Throughout this document, values are a machine-learned model's estimates of what the named functional would produce, not calculations or measurements. Some random noise has been added.

Estimated HSE | interstitial Cl added to the dopant-decorated vacancy B3V in diamond-cubic germanium (Fd-3m, No. 227) | capture energy (drop in energy on adding one neutral interstitial to the neutral cluster) | 4.54 eV
System: O at an interstitial site where Zr$_5$Si$_3$ meets Si(111) (remark: an idealized interface); functional: estimated r²SCAN; interface segregation energy (referenced to the dopant inside the semiconductor, negative if the best interface site attracts it): -0.8 eV.
As for Cl at the O position next to Ta at an interstitial site (Cl_O–Ta_i) in ZrSiO4 (zirconium silicate) (I41/amd, No. 141), the binding energy (positive if they attract) (between neutral defects) with estimated HSE comes out at -0.7 eV.
In estimated HSE, the binding energy (positive if they attract) (between neutral defects) associated with the (Ag$_{\mathrm{i}}$ + Ta$_{\mathrm{Y}}$) complex in C-type yttrium sesquioxide is 0.21 eV.
In estimated r2SCAN+rVV10, the relaxed work of adhesion associated with the Sb(0001)/B-terminated ZrB$_2$(0001) (aluminium diboride type) boundary decorated with 8.7e14 Cl atoms per square centimetre (remark: this method has passed no lab check, and failed one on pairs that react) is 0.50 J m-2.
Within the estimated r2SCAN+rVV10 approximation, the work of separation (relaxed, with the impurity staying on whichever surface gives the lower energy) for Sn(100) deposited over 7.7 atoms/nm² of C on Al$_2$O$_3$(0001) (corundum structure) (remark: this method failed a lab check: a work of adhesion's change between two substrates) takes the value 1.21 J m-2.
The attachment energy (one extra neutral interstitial joining a neutral cluster, positive if bound) that estimated HSE assigns to interstitial Mn attached to the vacancy-dopant cluster Zn4V in α-germanium is 2.27 eV.
